Estimates, from a fitted model

RT ML-estimated lattice thermal conductivity of Cd6P4Re3Sb6Sr3: 1.4 W/(m K)
Datasheet — AuSn3
ML-estimated lattice thermal conductivity κ_L ........ 1.1 W/(m K)